Neural-network predictions for materials that may not exist (not first-principles results).

## Mn3V2Zn23Pd3 (space group P4132)
ML-r²SCAN results
magnitude of the spin polarization at the Fermi level: 1.5 %

## La2MgZr2Co2Pt9 (space group R3m)
ML-r²SCAN results
spectral reflectance R(λ) at 650 nm: 58.0 %

## VWO5 (space group Cm)
ML-r²SCAN+U and HSE06 results
largest shear piezoelectric strain coefficient: 22.2 pC/N

## LaMg3Ir (space group P21/m)
ML-r²SCAN results
density of states at the Fermi level: 0.475 per eV per atom

## HfZn7 (space group R-3m)
ML-r²SCAN results
solar absorptance of an opaque sample: 37.2 %

## Th2PN2H (space group Cmcm), at 300 K
ML-r²SCAN results
thermal diffusivity due to phonons: 5.3 mm²/s

## Ca5AcMn2Si2N8 (space group P-3m1)
ML-r²SCAN results
v_t: 3.85 km s⁻¹

## olivine LiMgAsO4
ML-r²SCAN results
electron Fröhlich parameter α_e: 2.16